Estimated by a model fitted to DFT

the Sr(001)–LiAlO2(100) interface was studied in ML-r2SCAN+rVV10 (remark: this method failed a lab check: a work of adhesion's change between two substrates), where its ideal work of separation equals 0.36 J/m2.
tetragonal V3S(110) on cubic TbHg(111) was studied in ML-r2SCAN+rVV10, where its ideal work of separation equals 2.62 J/m2.
Within ML-r2SCAN+rVV10, cubic ScAs(100) on tetragonal ThOSe(001) (remark: this method failed a lab check: work of separation) is found to have an ideal work of separation of 1.11 J/m2.
Within ML-r2SCAN+rVV10, Pm-3m TiIr3(111) on P63mc BeO(0001)A (remark: this method failed a lab check: work of separation) is found to have an ideal work of separation of 1.74 J/m2.
Within ML-r2SCAN+rVV10, orthorhombic MoP2(010) on cubic Na2Se(111) (remark: this method failed a lab check: work of separation) is found to have an ideal work of separation of 0.31 J/m2.
Within ML-r2SCAN+rVV10, cubic Cs(111) on cubic InP(111)B (remark: this method failed a lab check: work of separation) is found to have an ideal work of separation of 1.45 J/m2.
Within ML-r2SCAN+rVV10, Cc Cu2GeSe3(010) on Pm-3m Na3OCl(110) is found to have an ideal work of separation of 0.83 J/m2.
Within ML-r2SCAN+rVV10, cubic InP(110) on cubic GaSb(100) is found to have an ideal work of separation of 1.13 J/m2.
Within ML-r2SCAN+rVV10, cubic CoAl(110) on cubic InTe(111) is found to have an ideal work of separation of 1.86 J/m2.
Within ML-r2SCAN+rVV10, cubic LaB6(111) on cubic LaSe(100) is found to have an ideal work of separation of 1.17 J/m2.
Within ML-r2SCAN+rVV10, P-3m1 MgBe2N2(0001) on P63/mmc MgMoN2(10-10) is found to have an ideal work of separation of 1.27 J/m2.
Within ML-r2SCAN+rVV10, hexagonal LiPd(0001) on hexagonal Sr(10-11) is found to have an ideal work of separation of 2.41 J/m2.